A fitted model's guesses for known or invented materials.

Calculations on tetragonal AlCu3In3Mn6Se20V4 (I-42m) with ML-r2SCAN, quasi-harmonic to first order yield a mean linear thermal expansion at 300 K by r2SCAN of 6.8 10⁻⁶/K.
With ML-r²SCAN, we obtain for Y3MgRh2 (P4/mmm) a plasma frequency of 4.06 eV.
Calculations on I-43d Th3P4(110) on F-43m BeS(110) with ML-r2SCAN+rVV10 (remark: this method failed a lab check) yield a work of separation of 0.79 J/m².
With ML-r2SCAN+rVV10, we obtain for a (110)-oriented orthorhombic AlScTe3 surface (Cmc21) a surface energy of 0.33 J/m2.